Estimated by a model fitted to DFT

According to ML-predicted hybrid DFT (HSE06), the Au-C pair (Au(C)–C(i)) in cubic diamond (C) has a binding energy of the complex (energy cost of separating the pair) for (Au(C)–C(i))′ formed from Au(C)′ + C(i)^{×} of 4.15 eV.
At the ML-predicted hybrid DFT (HSE06) level, the Re-W pair (Re(Hf)–W(Hf)) in baddeleyite-type HfO2 shows a binding energy of the complex (energy cost of separating the pair) for Fermi level at the host's own trapped hole's level of -1.11 eV.
At the surrogate hybrid DFT (HSE06) level, Ag on Hf's site next to Sr on Hf's site in HfZrO4 in Pc (an ordered alloy) shows a binding energy of the complex (energy cost of separating the pair) for (Ag(Hf)–Sr(Hf))′′′ formed from Ag(Hf)′ + Sr(Hf)′′ of 0.34 eV.
According to surrogate hybrid DFT (HSE06), the Sc-C pair (Sc(Al)–C(i)) in zinc-blende AlAs has a binding energy of the complex (energy cost of separating the pair) for neutral defects of 0.4 eV.
According to surrogate hybrid DFT (HSE06), the Ga-Sr pair (Ga(As)–Sr(Ga)) in zinc-blende GaAs has a binding energy of the complex (energy cost of separating the pair) for Fermi energy at mid-gap of 0.31 eV.
At the surrogate hybrid DFT (HSE06) level, the Cl-F pair (Cl(Te)–F(Te)) in sphalerite-type CdTe shows a binding energy of the complex (energy cost of separating the pair) for (Cl(Te)–F(Te))^{×} formed from Cl(Te)^{•} + F(Te)′ of 0.59 eV.
At the ML-predicted hybrid DFT (HSE06) level, the Ge-Cr pair (Ge(Si)–Cr(i)) in 4H-SiC shows a binding energy of the complex (energy cost of separating the pair) for (Ge(Si)–Cr(i))′ formed from Ge(Si)^{×} + Cr(i)′ of -0.02 eV.
According to ML-estimated hybrid DFT (HSE06), Ca on In's site next to Ga on In's site in bixbyite In2O3 in Ia-3 has a binding energy of the complex (energy cost of separating the pair) for neutral defects of 0.36 eV.